{"formula": "Sc2SiO5", "sg": "Cmcm", "case": "(110) surface", "xc": "ML-DFT-r2SCAN", "ionization energy [eV]": 6.8}
{"formula": "NaErO2", "sg": "C2/c", "case": "point defect H_{i}, growth conditions giving the lowest defect formation energy", "xc": "ML-r2SCAN with HSE06 band edges", "remark": "further charges may be stable", "defect formation energy E^f for a mid-gap Fermi level [eV]": 1.3}
{"formula": "Cu2SiAgTeSe3S2", "sg": "Cm", "xc": "ML-DFT-r2SCAN", "high-frequency dielectric constant ε∞ (r2SCAN)": 11}
{"formula": "LuPO4 (101)", "sg": "I41/amd", "case": "from the bulk band edges", "xc": "ML-DFT-r2SCAN", "ionization energy [eV]": 5.9}